# Estimates from a network trained on simulations

Calculations on non-crystalline Sb$_{34}$Se$_{27}$Y$_{23}$As$_{16}$ with ML-r2SCAN (remark: a learned potential made the glass) yield a zero-frequency dielectric constant of 27.9. Calculations on non-crystalline Y₃₄Sr₇.₅O₅₈.₅ with ML-r2SCAN (remark: a learned potential made the glass) yield a zero-frequency dielectric constant of 16.9. With ML-r2SCAN, we obtain for non-crystalline ZrGeTe (atomic ratio Zr:Ge:Te = 18:61:21) (remark: a learned potential made the glass) a zero-frequency dielectric constant of 24.4. With ML-r2SCAN, we obtain for non-crystalline WSiH (atomic ratio W:Si:H = 40:56:4, density 2.329 g/cm³) (remark: a learned potential made the glass) a zero-frequency dielectric constant of 17.7. Calculations on amorphous As16Ge20Se64 with ML-r2SCAN (remark: a learned potential made the glass) yield a zero-frequency dielectric constant of 8.8. Calculations on non-crystalline Hf–Sc–O–N (33.4 at.% Hf, 2.5 at.% Sc, 51.3 at.% O and 12.8 at.% N) with ML-r2SCAN (remark: a learned potential made the glass) yield a zero-frequency dielectric constant of 21.8. With ML-r2SCAN, we obtain for amorphous Ge44Te43S13 (remark: a learned potential made the glass) a zero-frequency dielectric constant of 26.0. With ML-r2SCAN, we obtain for amorphous Ta95Mg5 oxide (remark: a learned potential made the glass) a zero-frequency dielectric constant of 19.0.